At the ML-r2SCAN+rVV10 level, S3Sr4 (R-3m) shows an imaginary part of the interband dielectric function at 2 eV of 1.15. At the ML-r2SCAN+rVV10 level, Cs2Lu2SSb2 (I4/mmm) shows an imaginary part of the interband dielectric function at 2 eV of 5.50. At the ML-DFT-r2SCAN level, Cr2GaIr9Pd2 (P4/mmm) shows an imaginary part of the interband dielectric function at 2 eV of 35.2. At the ML-DFT-r2SCAN level, AsCa2Mg2 (Immm) shows an imaginary part of the interband dielectric function at 2 eV of 11.9. At the ML-DFT-r2SCAN level, MoNbSn2 (Cmmm) shows an imaginary part of the interband dielectric function at 2 eV of 22.1. At the ML-DFT-r2SCAN level, Ge3Ir4ScY2 (P-4m2) shows an imaginary part of the interband dielectric function at 2 eV of 14.6. At the ML-DFT-r2SCAN level, AuGa10GeLa5Y5 (P2/m) shows an imaginary part of the interband dielectric function at 2 eV of 20.2. According to ML-DFT-r2SCAN, AlHf2Rh3 (P63/mmc) has an imaginary part of the interband dielectric function at 2 eV of 25.8. At the ML-DFT-r2SCAN level, Sn5AlBi3 (P63/mcm) shows an imaginary part of the interband dielectric function at 2 eV of 25.9. At the ML-DFT-r2SCAN level, C3Cr4Pd3Zr4 (P-6) shows an imaginary part of the interband dielectric function at 2 eV of 20.7. At the ML-DFT-r2SCAN level, MnV3 (P4/mbm) shows an imaginary part of the interband dielectric function at 2 eV of 26.2. According to ML-DFT-r2SCAN, LiNi3Sc4 (I4/mmm) has an imaginary part of the interband dielectric function at 2 eV of 8.2. At the ML-DFT-r2SCAN level, ScPd5B (P4/mmm) shows an imaginary part of the interband dielectric function at 2 eV of 24.3. At the ML-DFT-r2SCAN level, Cs2Ba2Li3Mg3Ni4 (P4/mmm) shows an imaginary part of the interband dielectric function at 2 eV of 11.8. According to ML-DFT-r2SCAN, GaSe3Y4 (I4/mmm) has an imaginary part of the interband dielectric function at 2 eV of 9.3. According to ML-DFT-r2SCAN, Cu2Sr3 (Cmmm) has an imaginary part of the interband dielectric function at 2 eV of 7.1. At the ML-DFT-r2SCAN level, Rh2TaZn (I4/mmm) shows an imaginary part of the interband dielectric function at 2 eV of 21.2. According to ML-r2SCAN+rVV10, Y4Te3 (I-43d) has an imaginary part of the interband dielectric function at 2 eV of 10.1. According to ML-DFT-r2SCAN, Y2Au2AlMg (P3m1) has an imaginary part of the interband dielectric function at 2 eV of 14.6. At the ML-DFT-r2SCAN level, NiPTa (Pnma) shows an imaginary part of the interband dielectric function at 2 eV of 19.4. According to ML-DFT-r2SCAN, Ni6PSi2 (C2/m) has an imaginary part of the interband dielectric function at 2 eV of 19.3. At the ML-DFT-r2SCAN level, Fe2MnO (P4mm) shows an imaginary part of the interband dielectric function at 2 eV of 17.1. According to ML-DFT-r2SCAN, Al8Cu6Ga3Ir2Zn (P63/mmc) has an imaginary part of the interband dielectric function at 2 eV of 24.5. According to ML-DFT-r2SCAN, CoTi4V4 (Fmmm) has an imaginary part of the interband dielectric function at 2 eV of 23.7. At the ML-DFT-r2SCAN level, Pt2Ti3 (P4/mbm) shows an imaginary part of the interband dielectric function at 2 eV of 22.2. At the ML-DFT-r2SCAN level, DyIrSn (P-62m) shows an imaginary part of the interband dielectric function at 2 eV of 12.8. At the ML-DFT-r2SCAN level, CrRhW (I4mm) shows an imaginary part of the interband dielectric function at 2 eV of 39.0. At the ML-DFT-r2SCAN level, AlBa12Zn6 (Im-3) shows an imaginary part of the interband dielectric function at 2 eV of 10.2. At the ML-DFT-r2SCAN level, B2NiSc3 (Pnma) shows an imaginary part of the interband dielectric function at 2 eV of 17.2. According to ML-r2SCAN+rVV10, AlAu2 (P4/nmm) has an imaginary part of the interband dielectric function at 2 eV of 17.8. According to ML-DFT-r2SCAN, Ce3Hf6N5O3 (R-3) has an imaginary part of the interband dielectric function at 2 eV of 12.8. According to ML-DFT-r2SCAN, AsCa2LaNi6Zr2 (P63/mmc) has an imaginary part of the interband dielectric function at 2 eV of 18.8.